# Surrogate-model predictions for known or invented materials (not calculations)

Calculations on the C–Te exchange defect in TeC (Fm-3m) (charge: 0) with ML-r²SCAN yield an E_f (close antisite pair) of 3.68 eV. Calculations on Li2CaZr2N4 (R-3m) with ML-r²SCAN+rVV10 yield a bulk modulus B0 of 159 GPa. With ML-r²SCAN, we obtain for Ir3Co5 (010) (Cmmm) a surface energy σ of 2.48 J m⁻². With ML-r²SCAN+rVV10 with HSE06 band edges, we obtain for Pnma YF3(101) on I-4 Cu2ZnSnS4(001) a barrier height for holes going from the film to the substrate of -5.83 eV. Calculations on NaGdBr4 (P2/c) with ML-r²SCAN yield a modulus of elasticity in shear of 7.6 GPa. With ML-r²SCAN, we obtain for CdV4O11 (C2/m) an estimated band gap of 2.14 eV. With ML-r²SCAN, we obtain for Zr10As11 (P-6m2) a modulus of elasticity in shear of 64 GPa. With ML-DD-RSH-CAM, we obtain for MgSnGeSe5 (Pnma) an estimated band gap of 1.90 eV. With ML-r²SCANh, we obtain for Pb7W4O19 (C2/m) an electronic part of the relative permittivity (εel) of 4.92. With ML-r²SCAN, we obtain for a film of crystalline Ta3Al on a-Al2O3, with 2 O/nm² at the interface (remark: a learned potential made the glass; this method failed a lab check) an effective work function of 3.92 eV. Calculations on MgCuNi3B (P2/c) with ML-r²SCAN yield an estimated band gap of 0.00 eV. With ML-r²SCAN+rVV10, we obtain for a-SiO2–Ta2O5 (75 mol% SiO2, 25 mol% Ta2O5) (remark: a learned potential made the glass) a density of 4.39 g/cm³. Calculations on 1L-PtTe2/Sn (100) with ML-r²SCAN+rVV10 with HSE06 band edges (remark: this method failed a lab check) yield an electron injection barrier of 0.68 eV. With an ML model of the study of a defect (r²SCAN, against HSE06's band edges), we obtain for gallium in an interstitial position in Cu2CdSnSe2S2 (C2) (remark: further charges may be stable) a mid-gap defect formation energy in the most favourable chemical-potential limit of 2.46 eV. With ML-r²SCAN, we obtain for the (10-10) surface of Mg2Pd6B (P-62m) a WF of 4.37 eV. Calculations on a neutral missing selenium atom in PdGeSe3 (C2/m) (in the selenium-rich limit) with ML-r²SCAN yield a formation enthalpy of 1.68 eV. With ML-r²SCAN+rVV10, we obtain for amorphous Te87S13 oxide (remark: a learned potential made the glass) a tensile modulus of 45.5 GPa. With ML-r²SCAN+rVV10, we obtain for TiS2 (0001) (P-3m1) on Ba2HfS4 (110) (I4/mmm) (remark: this method failed a lab check) a separation work of 0.33 J m⁻². Calculations on YZr5Si4NiPt3 (P2/m) with ML-HSE yield an estimated band gap of 0.00 eV. With ML-r²SCAN, we obtain for RuAgZn2 (001) (P4/mmm) a WF of 4.01 eV. Calculations on amorphous Si48Al44Y4Sr4 oxide with ML-r²SCAN (remark: a learned potential made the glass) yield a ΔE_form of -3.06 eV/atom. With ML-r²SCAN and r²SCAN+rVV10, we obtain for Mg2TeO (I-42d) an εs of 8.7. With an ML model of a learned potential, we obtain for amorphous Ti52As33Y15 oxynitride with 37% N a density of 4.60 g/cm³. Calculations on La12Rh6Al (Im-3) with ML-r²SCAN yield an E_form of -0.57 eV/atom. Calculations on RhTe2 on a ZnO (000-1) substrate with ML-r²SCAN with HSE06 band edges (remark: this method failed a lab check) yield an electron injection barrier of 1.72 eV. Calculations on K2CdO2 (001) (P4/n) with ML-r²SCAN+rVV10 yield an ionisation energy of 2.97 eV. Calculations on Hf2Cr2SnGeO12 (I2_12_12_1) with ML-r²SCAN+U and HSE06 yield an εs of 22.6. Calculations on amorphous Si61Al27Sr12 oxynitride with 16% N with ML-r²SCAN (remark: a learned potential made the glass) yield a ΔE_form of -2.70 eV/atom. With ML-r²SCAN, we obtain for BiCuPdGa2 (I-4m2) an E_form of -0.19 eV/atom. With ML-GGA-PBEsol, we obtain for Ta11CrGe24 (C222) a bulk modulus B0 of 166 GPa. Calculations on AgZn2AlTe4 (I-42m) with ML-r²SCAN yield an estimated band gap of 1.64 eV. With ML-r²SCAN+rVV10 with HSE06 band edges, we obtain for 1L-α-In2Se3 (tetrahedral In down)/Sn (101) (remark: this method failed a lab check) an electron injection barrier of 0.32 eV.